Machine-learning estimates, not calculations

With surrogate r2SCAN+rVV10, we obtain for P6/mmm SrPd5(10-10) on Pnma PdGe(111) a work of interfacial separation of 3.49 J/m^2.
Calculations on NbTe2(20-1) grown on HoRh(110) with surrogate r2SCAN+rVV10 yield a work of interfacial separation of 1.57 J/m^2.
With surrogate r2SCAN+rVV10, we obtain for TbHg(111) grown on MgS(100) (remark: this method failed a lab check: work of separation) a work of interfacial separation of 1.01 J/m^2.
With surrogate r2SCAN+rVV10, we obtain for PdCu3(110) grown on Gd2Ti2O7(110) (remark: this method failed a lab check: work of separation) a work of interfacial separation of 1.15 J/m^2.
Calculations on Ti2AlN(0001) grown on BaAl2O4(0001) with surrogate r2SCAN+rVV10 (remark: this method failed a lab check: work of separation) yield a work of interfacial separation of 2.44 J/m^2.
With surrogate r2SCAN+rVV10, we obtain for SbI3(0001) grown on LiI(111) a work of interfacial separation of 0.28 J/m^2.
Calculations on I4/m Nb5Te4(110) on Pnma Ni2Si(100) with surrogate r2SCAN+rVV10 yield a work of interfacial separation of 2.02 J/m^2.
With surrogate r2SCAN+rVV10, we obtain for Hf5Si3(10-10) grown on Bi2TeO5(100) (remark: this method failed a lab check: work of separation) a work of interfacial separation of 3.45 J/m^2.
With surrogate r2SCAN+rVV10, we obtain for P-3m1 ZrTe2(0001) on Cmcm Fe3Al2Si4(010) a work of interfacial separation of 1.05 J/m^2.
With surrogate r2SCAN+rVV10, we obtain for Fm-3m LaMg3(110) on I-42d CuGaS2(110) (remark: this method failed a lab check: work of separation) a work of interfacial separation of 1.8 J/m^2.
Calculations on Im-3m Nb(111) on Cmcm LaRh(001) with surrogate r2SCAN+rVV10 yield a work of interfacial separation of 3.08 J/m^2.
With surrogate r2SCAN+rVV10, we obtain for LaPt2(100) grown on YRh2(100) a work of interfacial separation of 4.3 J/m^2.